Surrogate-model predictions

We ran surrogate hybrid DFT (HSE06) on Mg_B–V_N in hexagonal BN and found that its binding energy (Mg_B^0 + V_N^+1 ⇌ (Mg_B-V_N)^+1, energy cost of separating the pair) is 3.79 eV.
We ran surrogate hybrid DFT (HSE06) on Cd_In–Si_In in bixbyite In2O3 and found that its binding energy (Cd_In^+1 + Si_In^+1 ⇌ (Cd_In-Si_In)^+2, energy cost of separating the pair) is 0.46 eV.
When Zr migration by the interstitial mechanism in GaN (P63mc) (wurtzite, charge +2) is calculated with surrogate DFT (r2SCAN), the migration barrier is 1.83 eV.
We ran ML-hybrid DFT (HSE06) on F on Si's site next to vanadium (V, which isn't a vacancy) on C's site in 4H-SiC (P63mc) and found that its binding energy (F_Si^-1 + vanadium_C^-1 ⇌ (F_Si-vanadium_C)^-2, energy cost of separating the pair) is 3.75 eV.
When Be_Hf–Nb_Hf in orthorhombic HfO2 (No. 29) is calculated with ML-estimated hybrid DFT (HSE06), the binding energy (Be_Hf^-2 + Nb_Hf^+1 ⇌ (Be_Hf-Nb_Hf)^-1, energy cost of separating the pair) is 0.71 eV.
We ran surrogate hybrid DFT (HSE06) on Sn_Zn–Mn_i in wurtzite ZnO and found that its binding energy (neutral defects, energy cost of separating the pair) is 0.76 eV.
When Li_B–Be_i in c-BAs is calculated with estimated hybrid DFT (HSE06), the binding energy (neutral defects, energy cost of separating the pair) is 0.69 eV.
When a pair made of vanadium incorporated on the germanium sublattice and fluorine in an interstitial position in zinc-blende SiGe (alloy with ordered site occupancy) is calculated with ML-hybrid DFT (HSE06), the binding energy (vanadium_Ge^+1 + F_i^-1 ⇌ (vanadium_Ge-F_i)^0, energy cost of separating the pair) is 0.93 eV.
When In on Zr's site next to Mg on Zr's site in monoclinic ZrO2 (P21/c) is calculated with ML-predicted hybrid DFT (HSE06), the binding energy (Fermi energy at the conduction band edge, energy cost of separating the pair) is -0.26 eV.
When tungsten interstitial migration in cubic InP (No. 216) (zinc-blende, net charge +4) is calculated with estimated DFT (r2SCAN), the migration barrier is 1.96 eV.
When P_S–Co_i in molybdenite (MoS2) (No. 194) is calculated with estimated hybrid DFT (HSE06), the binding energy (P_S^-1 + Co_i^+1 ⇌ (P_S-Co_i)^0, energy cost of separating the pair) is 0.64 eV.
When Zn_Ga–N_i in monoclinic Ga2O3 is calculated with ML-hybrid DFT (HSE06), the binding energy (Zn_Ga^-1 + N_i^0 ⇌ (Zn_Ga-N_i)^-1, energy cost of separating the pair) is 0.16 eV.
We ran estimated hybrid DFT (HSE06) on P_O–O_i in alpha-quartz SiO2 (remark: shallow levels aren't counted) and found that its triple donor level (+3/+2) above E_v is 0.85 eV.
When Nb on Si's site next to Sb on Si's site in β-Si3N4 (P63/m) is calculated with estimated hybrid DFT (HSE06), the binding energy (Fermi energy at the conduction band edge, energy cost of separating the pair) is -0.23 eV.
We ran ML-predicted hybrid DFT (HSE06) on Hf_Al–Cu_i in alpha-Al2O3 (No. 167) (remark: shallow levels aren't counted) and found that its triple donor level (+3/+2) above E_v is 2.15 eV.
We ran surrogate hybrid DFT (HSE06) on Li on Ga's site next to Sc on Ga's site in zinc-blende GaAs (F-43m) and found that its binding energy (Li_Ga^-2 + Sc_Ga^0 ⇌ (Li_Ga-Sc_Ga)^-2, energy cost of separating the pair) is 0.01 eV.